Surrogate-model predictions

hexagonal BaAg₅(0001)/cubic PrB₆(111) / surrogate r2SCAN+rVV10 / ideal work of separation (W_sep): 1.6 J/m^2